Estimated by a model fitted to DFT

{"formula": "Al(001) bonded to NaTaO3(001) (orthorhombic perovskite type)", "xc": "ML-predicted r2SCAN+rVV10", "remark": "this method failed a lab check: a work of adhesion's change between two substrates", "W_sep [J/m^2]": 1.09}
{"formula": "TiRe(110)/LaPt2(110)", "xc": "ML-predicted r2SCAN+rVV10", "W_sep [J/m^2]": 3.93}